formula, space group, case, theory, remark, result
(100)-oriented MgTiAl surface, "Pnma, no. 62", -, ML-r2SCAN, -, work function Φ 3.54 eV
YbPuO4, "R-3m, no. 166", -, ML-r2SCAN+U, -, ΔHf -3.35 eV/atom
(211)-oriented Mn2Co surface, "I4/mcm, no. 140", -, ML-RPBE, -, E_ads(C) from RPBE 1.45 eV
Pr3MoO6Br3, "P6_3/m, no. 176", at 300 K, ML-r2SCAN, -, isotopically pure lattice thermal conductivity 2.22 W/mK
NaAsSeS, "Cc, no. 9", -, ML-r2SCAN, -, clamped-ion permittivity ε∞ computed with the r2SCAN functional 6.75
"a-Al2O3 with a crystalline W3Ir overlayer, with 4.5 O/nm² at the interface", -, -, ML-r2SCAN, a learned potential made the glass; this method failed a lab check, "effective gate work function φm,eff 4.80 eV"
(0001)-oriented NbCuAg surface, "P-6m2, no. 187", -, ML-r2SCAN, -, r²SCAN adsorption energy of O -0.20 eV
Na2SO4, Fd-3m, O vacancy, ML-HSE06, further charges may be stable, ε(-1/0) − Ev 6.20 eV